Provenance: each value below was estimated by a machine-learned model emulating the named method, and none was calculated or measured. Some random noise has been added.

For As on O's site next to Cr on Si's site in Si2N2O (Cmc21), ML-estimated DFT-HSE06 gives the binding energy (positive if they attract) (between neutral defects) as about 1.8 eV.
For a single Ti interstitial at the NbAu$_{2}$/Si(111) interface (remark: an idealized interface), ML-estimated DFT-r2SCAN gives the bulk-to-interface transfer energy (dopant energy at the best interface site minus that in the semiconductor) as -0.94 eV.
For the segregation energy (dopant energy at the best interface site minus that inside the semiconductor) for interstitial Nb at the interface that Ge(110) forms with VSi$_{2}$ (remark: an idealized interface), the ML-estimated DFT-r2SCAN value is -3.3 eV.
The ML-estimated DFT-r2SCAN functional places the segregation energy (minimum dopant energy over interface sites minus its energy within the semiconductor) for an interstitial Ru atom at the interface of amorphous Ta$_{0.9}$Nb$_{0.1}$O$_{2.5}$ on Si(100) (remark: an idealized interface; a learned potential made the glass) at about 0.9 eV.
For the In-on-Si substitution located at the SiGe(110)/TiSi$_{2}$ boundary (remark: an idealized interface), we find the ML-estimated DFT-r2SCAN dopant segregation energy (best interface site relative to the semiconductor interior, negative if the interface is preferred) to be -0.5 eV.
The ML-estimated DFT-r2SCAN dopant segregation energy for one Pt atom in an interstitial position located at the Ge(111)/Gd$_{5}$Si$_{3}$ boundary (remark: an idealized interface) is about -3.72 eV.
In the case of the Si-W pair (Si_Sn–W_i) in α-SnO, the association energy (neutral pair from neutral constituents, isolated defects minus complex) from ML-estimated DFT-HSE06 is -0.80 eV.
Checked the ML-estimated DFT-r2SCAN interfacial segregation energy (energy at the preferred interface site, taking the semiconductor interior as zero) for an interstitial vanadium atom at an interface site in the PtPb$_{4}$/Ge(111) stack (remark: an idealized interface) and got -1.76 eV.
For the dopant segregation energy (best interface site relative to the semiconductor interior, negative if the interface is preferred) of substitutional N sitting between the LaGe (relaxed from COD 7222537) film and the Ge(110) surface (remark: an idealized interface), ML-estimated DFT-r2SCAN yields about -3.8 eV.
ML-estimated DFT-HSE06 | a vacant site bordered by two Mg in substitutional positions in diamond-cubic Ge | total complex binding energy (summed formation energies of the neutral constituents minus that of the neutral cluster) | 3.1 eV
For O on Si's site next to W on Si's site in diamond cubic Si (Fd-3m), the pair binding energy (positive means attraction) for neutral pair from neutral constituents at the ML-estimated DFT-HSE06 level of theory is 2.74 eV.
ML-estimated DFT-HSE06 predicts the binding energy (positive if they attract) (between neutral defects) for the complex formed by substitutional Si on the Se site and Al at an interstitial site (Si_Se–Al_i) in 2H-tungsten diselenide to be 2.32 eV.
In this work, the segregation energy (minimum dopant energy over interface sites minus its energy within the semiconductor) for C at a site normally held by Si at the interface of Si(110) with an overlayer of Ga (remark: an idealized interface) at the ML-estimated DFT-r2SCAN level is about -1.0 eV.
